1. Sr3MgAl4Ga4O16 in P4122, migration of the Al vacancy, ion charge: 2, path: the easiest: ML-r2SCAN on a learned potential's paths diffusion barrier 1.9 eV
2. Mg4Ta2O9 in P-3c1: ML-r2SCAN, quasi-harmonic to first order mean linear thermal expansion coefficient at 300 K from r2SCAN 8 ppm/K
3. cupromolybdite (Cu3Mo2O9), neutral O vacancy defect (Vac_O), μ_O at the O-rich limit: ML-r2SCAN+U formation energy 2.4 eV
4. Ho4Fe3BW2O18 in Cm, (40-1) surface: ML-RPBE RPBE-calculated adsorption energy E_ads for CO -0.4 eV
5. TaZn2Hg8Ru3 in R-3m: ML-DFT (r2SCAN) shear modulus 21 GPa
6. LuSbTe3 in Pnma, Ce replacing Lu (Ce_Lu), defect formation energy minimized over growth conditions: ML-r2SCAN+rVV10 with HSE06 band edges (remark: further charges may be stable) E_form (EF at midgap) 0.4 eV
7. BiPO4 in P21/c: ML-DFT (r2SCAN) isotope-pure κph at T = 300 K, averaged over directions (BTE, r2SCAN) 1.5 W m-1 K-1
8. (13-4)-oriented LiAg2AsO4 surface in P1, from the bulk band edges: ML-DFT (r2SCAN) IP 5.9 eV